# ML estimates for real and hypothetical materials

We ran ML-r2SCAN+rVV10 on CaSn3Br8 in R-3m, No. 166 and found that its hole mass is 1.40 m_e.
When MgCo2SbO6 in R3, No. 146 is calculated with ML-r2SCAN+U, the hole mass is 5.8 m_e.